Estimated by a model fitted to DFT

crystal & case & method & result \\
\hline
corundum (Al2O3) & nearest-neighbor pair of interstitial Be and Mg in place of one Al atom & ML-estimated HSE06 & reaction energy gain for Mg_Al(-1) + Be_i(+2) → Mg_Al–Be_i(+1) 1.21 eV \\
fluorite CaF2 & single Ti atom replacing Ca and substitutional Zr on the Ca site side by side & ML-HSE06 & binding energy of the 0 complex 0.6 eV \\
Ge-I & single Sn atom replacing Ge and a single Te atom replacing Ge on neighbouring sites & ML-HSE06 & binding energy (positive if they attract) (Sn_Ge(0) + Te_Ge(+2) → Sn_Ge–Te_Ge(+2)) 0.06 eV \\
α-GaN & nitrogen vacancy beside sulfur at a nitrogen site & surrogate HSE06 & reaction energy gain for S_N(+1) + v_N(+1) → S_N–v_N(+2) -0.25 eV \\